Task: estimate the ML-r2SCAN meta-GGA result for trigonal HoErInGe3Ir4 [P3m1] (remark: probably metallic, and in good metals electrons carry most of the heat).
Answer: minimum lattice thermal conductivity 0.694 W/(m K)

Q: What does ML-r2SCAN meta-GGA give for monoclinic Sn2Ga4Pr3 [C2/m] (remark: probably metallic, and in good metals electrons carry most of the heat)?
A: The minimum lattice thermal conductivity is 0.640 W/(m K).

Q: What does ML-r2SCAN meta-GGA give for La9Ho10In5 [P4/mmm] (remark: probably metallic, and in good metals electrons carry most of the heat)?
A: The minimum lattice thermal conductivity is 0.375 W/(m K).

Q: What does ML-r2SCAN meta-GGA give for ZrTeZn2 [Pmmn] (remark: probably metallic, and in good metals electrons carry most of the heat)?
A: The minimum lattice thermal conductivity is 0.646 W/(m K).

Task: estimate the ML-r2SCAN meta-GGA result for triclinic WV2S4 [P-1] (remark: probably metallic, and in good metals electrons carry most of the heat).
Answer: minimum lattice thermal conductivity 1.02 W/(m K)

Task: estimate the ML-r2SCAN meta-GGA result for tetragonal Pd4Ag3NiCu8Al8Ta8 [I4/mmm] (remark: probably metallic, and in good metals electrons carry most of the heat).
Answer: minimum lattice thermal conductivity 0.91 W/(m K)

Task: estimate the ML-r²SCAN+U result for Mg2CoNbO6 [P4bm].
Answer: minimum lattice thermal conductivity 1.93 W/(m K)

Q: What does ML-r2SCAN meta-GGA give for tetragonal In2Sm6B2N3 [P4/mbm] (remark: probably metallic, and in good metals electrons carry most of the heat)?
A: The minimum lattice thermal conductivity is 0.816 W/(m K).

Q: What does ML-r2SCAN meta-GGA give for orthorhombic PtPdV2 [Cmmm] (remark: probably metallic, and in good metals electrons carry most of the heat)?
A: The minimum lattice thermal conductivity is 1.06 W/(m K).

Q: What does ML-r²SCAN+rVV10 give for tetragonal Na3P3HSe4 [I-4]?
A: The minimum lattice thermal conductivity is 0.440 W/(m K).

Q: What does ML-r2SCAN meta-GGA give for orthorhombic Ga3In4Tl3Sc4O2 [Imm2] (remark: probably metallic, and in good metals electrons carry most of the heat)?
A: The minimum lattice thermal conductivity is 0.501 W/(m K).

Q: What does ML-r²SCAN+rVV10 give for monoclinic CdCsAsO3 [P21/m]?
A: The minimum lattice thermal conductivity is 0.455 W/(m K).

Task: estimate the ML-r2SCAN meta-GGA result for cubic AgRhP [F-43m] (remark: probably metallic, and in good metals electrons carry most of the heat).
Answer: minimum lattice thermal conductivity 0.712 W/(m K)

Q: What does ML-r2SCAN meta-GGA give for Y5Pd2Sn [I4/mcm] (remark: probably metallic, and in good metals electrons carry most of the heat)?
A: The minimum lattice thermal conductivity is 0.472 W/(m K).

Q: What does ML-r²SCAN+rVV10 give for SrSn3Te4 [Cmmm]?
A: The minimum lattice thermal conductivity is 0.415 W/(m K).

Q: What does ML-r2SCAN meta-GGA give for orthorhombic Fe9Y2LaSr3Si7 [Fmm2] (remark: probably metallic, and in good metals electrons carry most of the heat)?
A: The minimum lattice thermal conductivity is 0.86 W/(m K).